Estimates, from a fitted model

Columns: ML-estimated bandgap [eV]; ML-estimated highest optical phonon frequency [cm⁻¹]; ML-estimated bulk modulus [GPa]; ML-estimated formation enthalpy [eV/atom]; ML-estimated static dielectric constant
Pb₂ZnSr₂Se₂O₂, 1.62 460 52 -1.64 30.6
Ni₃Ti₂LiO₆, 1.20 713 150 -2.16 19.8
Tb4S3Br6, 3.49 281 28 -2.26 9.6
SrCu0.7Ag0.3SF, 2.84 346 71 -2.30 12.9
CsTbZn0.75Cd0.25Se3 (Cmcm), 2.43 230 27 -1.60 11.2
CsBi₀.₉₇Sb₀.₀₃S₂, 1.44 298 21 -0.79 27.6
Ba₂Sb₂O₇, 3.83 764 130 -2.40 14.9
CaNdGdO4, 5.22 613 120 -3.61 22.5
NiBi₂O₆, 1.14 682 150 -1.01 16.4
Cs₃Bi₀.₅₂Sb₁.₄₈Br₉, 2.42 209 13 -1.31 13.4
EuHgGe0.97Si0.03Se4, 2.03 298 36 -0.92 14.3
TaY₂NaO₆, 4.76 761 120 -3.40 19.1
Ag₃HS₄V, 1.70 1070 31 -0.39 7.8
Al0.382Ga0.62V0.003HSe2, 3.04 1510 29 -0.60 7.7
Sr3SnSb2Se8, 0.92 233 39 -1.13 35.4
NaH₆P₃Cl₂O₇, 7.08 2524 17 -1.49 5.1